Estimates, from a fitted model

Columns: ML-estimated bulk modulus [GPa]; ML-estimated shear modulus [GPa]
Gd$_{0.25}$Ce$_{0.75}$Ni$_3$: 134 50
SrAl: 32.3 19.1
KAs(GeO$_3$)$_2$ (space group C2/c, #15): 48.7 28.1
Mg$_{0.72}$Fe$_{0.28}$O: 159 100
InO$_8$Re$_3$: 231 94
SbBr$_3$O$_9$: 22.5 14.6
K$_2$ZnC$_4$O$_4$: 36.9 17.5
SPd$_2$Si$_2$: 120 43.9
Cd$_{0.72}$Be$_{0.28}$O: 136 44.9
Ca$_2$TbH$_3$O$_5$: 65 32.5
Rb$_7$La$_6$Ti$_2$Cl$_{33}$: 19.3 9.1
GdB(NbO$_4$)$_2$: 169 61
Co0.67Cu0.33: 163 67
YbCa$_2$Bi$_2$: 38.7 23.5
Sr$_{0.99}$Eu$_{0.01}$Sb$_2$: 33.1 19.4
Y$_2$As$_4$O$_{13}$: 132 67
Y$_{0.992}$La$_{0.008}$Ta$_{0.99}$Se$_{0.01}$O$_4$: 171 78
SrAgSb$_2$: 47.3 23.6
Ni$_4$O$_{0.99}$N$_{0.01}$Cl$_6$: 35.6 18.5
Sr3As2: 39.4 20.4
CoBr3: 14.9 8.9
Al$_4$GeC$_4$: 167 105
Cs(FeSb$_3$)$_4$: 81 48.4
Sn(Cr$_3$Si$_4$)$_2$: 151 113